Estimates from a network trained on simulations for materials that may not exist (not simulated directly):

ML-r2SCAN+rVV10 run on ordered AlP₀.₇₅As₀.₂₅ (space group P4̄3m, #215), (210)-oriented surface finished: surface formation energy = 1.44 J/m2
ML-DFT (r2SCAN) run on Zr₄Cu₃Zn (space group P4/mmm, #123), (112)-oriented surface finished: surface formation energy = 1.77 J/m2
ML-vdW-DF-cx run on Re₂B (space group P3̄m1, #164), (0001)-oriented surface finished: surface formation energy = 3.21 J/m2
ML-DFT (r2SCAN) run on ScAl2B6 (space group P6/mmm), (0001) surface finished: surface formation energy = 1.52 J/m2